Br4 Cu1 H12 N2 S2 (RT): ML-estimated index of refraction = 1.9

H4 I4 N12 O2 S4 (RT): ML-estimated index of refraction = 2.2